Estimated by a model fitted to DFT

| Crystal | Functional | Remark | Work of separation [J/m²] |
|---|---|---|---|
| AgMg(110) on NbN(110) (rock salt structure) | estimated r²SCAN+rVV10 | this method has passed no lab check, and failed one on pairs that react | 2.5 |
| SrSnO₃ (001) with a Ca (111) overlayer | estimated r²SCAN+rVV10 | this method failed a lab check: a work of adhesion's change between two substrates | 3.3 |
| Cs₂PtC₂ (112̄0) grown on rhombohedral Al₂O₃ (011̄2) | estimated r²SCAN+rVV10 | - | 0.8 |
| NbB (111) grown on Cu₂SnTe₃ (010) | estimated r²SCAN+rVV10 | - | 2 |